# Neural-network predictions for materials that may not exist

When rhombohedral Ca6 Ge11 Nd12 S44 [R3c] is calculated with ML-DFT (r2SCAN), the mh* is 6 m_e.

When monoclinic Al4 Fe8 Na1 O20 [P2₁/c] is calculated with ML-DFT (r2SCAN), the mh* is 6 m_e.

When trigonal Cl6 Cs2 Ni1 V1 [P3̄m1] is calculated with ML-r2SCAN+U+rVV10, the mh* is 20 m_e.

When triclinic Be1 I12 In1 K3 Na4 Rb2 [P1] is calculated with ML-r2SCAN+rVV10, the mh* is 4 m_e.

We ran ML-r2SCAN+rVV10 on triclinic Al2 As2 Se11 Tl4 Y2 [P1̄] and found that its mh* is 1.4 m_e.

When triclinic Cu2 Rb1 Se4 V1 [P1] is calculated with ML-r2SCAN+rVV10, the mh* is 1.2 m_e.

When monoclinic Be1 Rb2 Se2 [C2/m] is calculated with ML-DFT (r2SCAN), the mh* is 2.6 m_e.

When monoclinic Ga2 O6 Si1 Zn1 [P2/m] is calculated with ML-DFT (r2SCAN), the mh* is 4 m_e.

When tetragonal Br5 Cs3 I2 Mn2 [I4/mmm] is calculated with ML-r2SCAN+rVV10, the mh* is 3.1 m_e.

We ran ML-r2SCAN+rVV10 on triclinic C2 Cl4 [P1̄] and found that its mh* is 5 m_e.

We ran ML-r2SCAN+rVV10 on monoclinic C₁₄H₁₀ClNO₂ [Cc] and found that its mh* is 10 m_e.

When Ac2Te2S [Cmc21] is calculated with ML-r2SCAN+rVV10, the mh* is 0.9 m_e.

When tetragonal Cs3 F6 Mn1 [I4/mmm] is calculated with ML-r2SCAN+U, the mh* is 5 m_e.

When monoclinic O6 Pt1 Se2 Sr1 [C2/c] is calculated with ML-r2SCAN+U, the mh* is 4 m_e.

We ran ML-HSE06 with spin-orbit coupling where it matters, averaged at 300 K, over all directions on cubic F2 Pb1 [Fd3̄m] (carriers: holes) and found that its HSE06 mean hole effective mass mh* is 3.0 m_e.

When orthorhombic Cl16 Eu1 Ga4 Sn1 [C222₁] is calculated with ML-r2SCAN+rVV10, the mh* is 48 m_e.

We ran ML-DFT (r2SCAN) on orthorhombic Ba2 O6 Sr1 Tl2 [Pna2₁] and found that its mh* is 1.5 m_e.

We ran ML-r2SCAN+U+rVV10 on orthorhombic Br3 H1 Mn1 Tl2 [Immm] and found that its mh* is 1.3 m_e.

We ran ML-r2SCAN+U on monoclinic Au1 F6 Mn1 [C2/c] and found that its mh* is 2.3 m_e.

We ran ML-DFT (r2SCAN) on monoclinic As1 Ge1 Na1 O5 [C2/c] and found that its mh* is 3.2 m_e.

We ran ML-DFT (r2SCAN) on PbAl2SiO6 [C2/c] and found that its mh* is 4 m_e.

We ran ML-r2SCAN+rVV10 on cubic C₁₂H₂₂MgN₄O₁₄ [P4̄3m] and found that its mh* is 12 m_e.

We ran ML-r2SCAN+rVV10 on rhombohedral Ag1 Cl4 I2 K2 Y1 [R3m] and found that its mh* is 1.5 m_e.

When Nd3InTePbS2I6 [P-1] is calculated with ML-r2SCAN+rVV10, the mh* is 1.2 m_e.

We ran ML-DFT (r2SCAN) on Sr8In7SiSn7H13 [P3m1] and found that its mh* is 0.4 m_e.

We ran ML-r2SCAN+rVV10 on RbK2TlCl4 [P2/m] and found that its mh* is 4 m_e.

We ran ML-r2SCAN+rVV10 on tetragonal Al1 Au1 Se2 [P4₂2₁2] and found that its mh* is 0.8 m_e.

We ran ML-DFT (r2SCAN) on cubic Ca1 K2 Mo2 O6 [P2₁3] and found that its mh* is 11 m_e.

We ran ML-r2SCAN+U on LaCo2AlO5 [C2/c] and found that its mh* is 6 m_e.

We ran ML-DFT (r2SCAN) on monoclinic Bi1 Ga1 Mg2 O6 [Cc] and found that its mh* is 5 m_e.

We ran ML-r2SCAN+U+rVV10 on Na2NiCl4 [I4/mmm] and found that its mh* is 2.4 m_e.

We ran ML-r2SCAN+rVV10 on H2P3Ge3 [P21/c] and found that its mh* is 0.8 m_e.